Compound & Symmetry & Theory & Result \\
\hline
Ba2CaTe3 & Imm2 & ML-r2SCAN and r2SCAN+rVV10 & static dielectric constant 12 \\
Ti$_{3}$Si (titanium silicide) & P$\bar{6}$m2, No. 187 & ML-DFT (PBEsol) & estimated band gap 0.0 eV \\
lithium indium oxide(10$\bar{1}$0) slab & P$\bar{3}$, No. 147 & ML-r2SCAN+rVV10 & ionization energy 5.8 eV \\
intermetallic MnAl$_{9}$Ga$_{2}$(01$\bar{1}$3) slab & P$\bar{3}$m1, No. 164 & ML-r2SCAN meta-GGA & surface energy 0.9 J/m2 \\